Surrogate-model predictions

Ta (100)/Re (10-10) / ML-r²SCAN+rVV10 / interfacial work of separation 5.4 J m-2
Pm-3m LaPb3(100) on I41/amd In2S3(001) / ML-r²SCAN+rVV10 (remark: this method failed a lab check: work of separation) / interfacial work of separation 1.1 J m-2
cubic C (111)/CuAlS2 (101) / ML-r²SCAN+rVV10 / interfacial work of separation 0.9 J m-2
Nb (110) coating on TeO2 (101) / ML-r²SCAN+rVV10 (remark: this method failed a lab check: a work of adhesion's change between two substrates) / interfacial work of separation 3.5 J m-2